Machine-learning estimates, not calculations

{"formula": "B2 YbIn(111) on rhombohedral NaScO2(10-14)", "xc": "ML-r2SCAN+rVV10", "remark": "this method failed a lab check: work of separation", "separation work [J/m²]": 0.79}
{"formula": "cubic KZnF3(100) on tetragonal HgCdTe2(001) [zincblende (100)]", "xc": "ML-r2SCAN+rVV10", "separation work [J/m²]": 0.37}
{"formula": "Fm-3m BaF2(110) on I-42d CuAlS2(110)", "xc": "ML-r2SCAN+rVV10", "separation work [J/m²]": 0.35}
{"formula": "body-centered cubic Mo(110) on hexagonal LiO(0001)", "xc": "ML-r2SCAN+rVV10", "remark": "this method failed a lab check: work of separation", "separation work [J/m²]": 0.82}